Surrogate-model predictions

estimated r²SCAN+rVV10 predicts that cubic RuAl(110)/hexagonal Re(10-11) has a work of separation per unit area of 5.21 J/m^2.
estimated r²SCAN+rVV10 gives P63/mmc MoSe2(0001) on Fm-3m GeTe(111) a work of separation per unit area of 0.32 J/m^2.
estimated r²SCAN+rVV10 predicts that rutile IrO2(110)/cubic MgAg(110) has a work of separation per unit area of 3.29 J/m^2.
estimated r²SCAN+rVV10 gives Fm-3m CrN(100) on P4/nmm LaSF(001) a work of separation per unit area of 0.77 J/m^2.
estimated r²SCAN+rVV10 gives cubic KMgF3(100)/monoclinic AlNbO4(001) a work of separation per unit area of 1.27 J/m^2.
estimated r²SCAN+rVV10 gives tetragonal MgF2(101)/hexagonal BeO(0001)A a work of separation per unit area of 1.96 J/m^2.
estimated r²SCAN+rVV10 predicts that Pm-3m NdCd(110) on I-42d AgInSe2(101) (remark: this method failed a lab check: work of separation) has a work of separation per unit area of 1.62 J/m^2.
estimated r²SCAN+rVV10 gives AlB2-type ThNi2(10-10)/trigonal SrMg2Sb2(0001) (remark: this method failed a lab check: work of separation) a work of separation per unit area of 2.09 J/m^2.
estimated r²SCAN+rVV10 predicts that orthorhombic SrNbO3(010)/fcc Pd(100) has a work of separation per unit area of 3.25 J/m^2.
estimated r²SCAN+rVV10 gives rhombohedral RbLaO2(10-14)/rutile CoF2(100) a work of separation per unit area of 0.61 J/m^2.
estimated r²SCAN+rVV10 predicts that P4mm BaTiO3(110) on R-3m NaLuS2(10-14) has a work of separation per unit area of 0.83 J/m^2.
estimated r²SCAN+rVV10 predicts that tetragonal YSi2(001)/CsCl-type NdCd(100) has a work of separation per unit area of 3.02 J/m^2.
estimated r²SCAN+rVV10 predicts that body-centered tetragonal In(110)/hexagonal BaNiO3(10-10) (remark: this method failed a lab check: work of separation) has a work of separation per unit area of 0.85 J/m^2.
estimated r²SCAN+rVV10 gives fcc Au(111)/trigonal Ta2C(01-11) a work of separation per unit area of 3.04 J/m^2.
estimated r²SCAN+rVV10 predicts that hexagonal Ta5N6(0001)/cubic LaRu2(111) has a work of separation per unit area of 3.94 J/m^2.
estimated r²SCAN+rVV10 gives tetragonal Ba2PbO4(112)/orthorhombic ScAlN2(100) [wurtzite (11-20)] a work of separation per unit area of 2.02 J/m^2.
estimated r²SCAN+rVV10 predicts that hexagonal TaS2(0001)/hexagonal AuSn(10-10) has a work of separation per unit area of 0.9 J/m^2.
estimated r²SCAN+rVV10 predicts that hexagonal Zr5Al3C(10-11)/orthorhombic PbBr2(001) (remark: this method failed a lab check: work of separation) has a work of separation per unit area of 1.44 J/m^2.
estimated r²SCAN+rVV10 predicts that orthorhombic MgTi2O5(110)/scheelite CaWO4(001) has a work of separation per unit area of 0.97 J/m^2.
estimated r²SCAN+rVV10 predicts that P4/mmm TiAl(110) on Fm-3m PtSn2(111) has a work of separation per unit area of 1.89 J/m^2.
estimated r²SCAN+rVV10 predicts that cubic SrTl(100)/tetragonal SnO2(110) (remark: this method failed a lab check: work of separation) has a work of separation per unit area of 2.5 J/m^2.
estimated r²SCAN+rVV10 predicts that L12 ThRh3(100)/rhombohedral PdCoO2(01-15) has a work of separation per unit area of 3.17 J/m^2.
estimated r²SCAN+rVV10 gives Pm-3n Cr3Si(100) on P6/mmm CoSn(0001) a work of separation per unit area of 4.56 J/m^2.
estimated r²SCAN+rVV10 gives Ruddlesden-Popper Ca3Ti2O7(100)/rhombohedral LaAlO3(01-12) a work of separation per unit area of 1.26 J/m^2.